# Output of a DFT surrogate (not calculations)

[ML-r2SCAN+rVV10] Mo2 O7 Zr1 (space group P21): enthalpy of formation = -2.6 eV/atom
[ML-r2SCAN+U] Ni1 O4 Rb5 (space group Pbca): enthalpy of formation = -1.2 eV/atom
[ML-DFT (r2SCAN)] Ti3Mo on amorphous HfO2 with 4.5 O/nm² between them (remark: a learned potential made the glass; this method failed a lab check): effective work function (EWF) = 3.7 eV
[ML-r2SCAN+rVV10 with HSE06 band edges] Ge (111) [Fd-3m] with a SrBiO3 (10-1) [P21/c] overlayer: VBM of SrBiO3 relative to Ge = -0.9 eV
[ML-HSE06 + SOC] CdSe0.3125Te0.6875/In0.375Al0.625Sb, pseudomorphic on GaSb(001) (remark: this method failed a lab check): VBM of CdSe0.3125Te0.6875 relative to In0.375Al0.625Sb = -0.6 eV
[ML-r2SCAN+rVV10] P-6m2 NbN(10-10) on C2/m Ni3Sn4(100) (remark: this method failed a lab check): separation work = 2.2 J/m^2
[ML-r2SCAN+rVV10] La8 P4 S3 (space group R-3m): estimated band gap = 0.0 eV
[ML-DFT (r2SCAN)] C1 Ga1 Ir1 Mn2 (space group P4mm): estimated band gap = 0.0 eV
[ML-hybrid DFT (HSE06)] Ag1 Ga1 S2 (space group I-42d), S-on-Ga antisite defect (S_Ga) (remark: further charges may be stable): (0/−1) charge transition level above the VBM = 1.1 eV
[ML-RPBE] Br3 Nb2 Te1 (10-1) surface (space group P-1): hydrogen adsorption energy calculated with the RPBE functional = 0.4 eV
[ML-DFT (r2SCAN)] Co2 Cr2 Hf2 Si5 (space group P-4), neutral vacancy on the Cr sublattice (V_Cr), Cr-rich chemical potentials: E_f = 1.5 eV
[ML-r2SCAN+rVV10 with HSE06 band edges] monolayer PbI2 in contact with TiC (100) (remark: this method failed a lab check): Schottky barrier to the conduction band = 0.3 eV